Throughout this document, values are a machine-learned model's estimates of what the named functional would produce, not calculations or measurements. Some random noise has been added.

With exchange and correlation described by estimated HSE06, the neutral complex binding energy for substitutional Na adjacent to the Nb-on-Ge substitution in germanium is about 2.8 eV.
Within estimated HSE06, the binding energy (energy released when two neutral defects form a neutral pair) for SiGe (F-43m) with a single Pt interstitial sitting right next to the As_Ge substitutional defect comes to about 0.3 eV.
This section concerns Nb occupying one Ge site paired with the Na-on-Si substitution at nearest-neighbour distance in SiGe, ordered as zinc blende (the real alloy is random), whose binding energy (drop in energy from two distant neutral defects to one neutral pair) in estimated HSE06 is 2.5 eV.
In estimated HSE06, the total neutral-cluster binding energy associated with the Sn3AsV cluster in Ge is 3.2 eV.
When the Ni-on-Si substitution in the first coordination shell of a substitutional Sn atom in silicon (remark: all defects neutral) is treated with estimated HSE06, the pairwise binding energy is 0.2 eV.
When the nearest-neighbour pair of Bi at a site normally held by Ge and Be occupying one Ge site in Ge (Fd-3m) is treated with estimated HSE06, the binding energy (neutral pair relative to its separate neutral parts, positive if bound) is about 1.6 eV.
